Q: What does ML-hybrid DFT (HSE06) give for the point defect $\mathrm{Nb_{Sr}}$ in Sr$_4$Nb$_2$O$_9$ in P$\bar{3}$c1 (remark: further charges may be stable)?
A: The (0/-) CTL above the VBM is 4.46 eV.

Task: estimate the ML-hybrid DFT (HSE06) result for the point defect $\mathrm{Al_{Si}}$ in RbSrYSi$_2$O$_7$ in P2$_1$/c (remark: further charges may be stable).
Answer: (0/-) CTL above the VBM 1.02 eV

Task: estimate the ML-DD-RSH-CAM result for the point defect $\mathrm{Mg_{Al}}$ in aluminium oxide (Al$_2$O$_3$) in Pbcn (remark: further charges may be stable).
Answer: (0/-) CTL above the VBM 2.28 eV

Q: What does ML-DD-RSH-CAM give for the point defect $\mathrm{Fe_{Y}}$ in yttrium oxide sulfide (Y$_2$O$_2$S) in P$\bar{3}$m1 (remark: further charges may be stable)?
A: The (0/-) CTL above the VBM is 1.84 eV.

Task: estimate the ML-r²SCAN with HSE06 band edges result for the point defect $\mathrm{Va_{Cu}}$ in Y$_3$Cu$_3$Sb$_4$ in I$\bar{4}$3d (remark: further charges may be stable).
Answer: (0/-) CTL above the VBM 0.00 eV

Q: What does ML-r²SCAN+rVV10 with HSE06 band edges give for In on Fe's site in Fe2GeS4 in Pnma (remark: further charges may be stable)?
A: The (0/-) CTL above the VBM is 1.47 eV.

Q: What does ML-hybrid DFT (HSE06) give for Ta on Sr's site in SrSn(AlO3)2 in R-3 (remark: further charges may be stable)?
A: The (0/-) CTL above the VBM is 5.04 eV.

Task: estimate the ML-hybrid DFT (HSE06) result for the point defect $\mathrm{N_{O}}$ in Au$_3$ScO$_6$ in P$\bar{1}$ (remark: further charges may be stable).
Answer: (0/-) CTL above the VBM 2.10 eV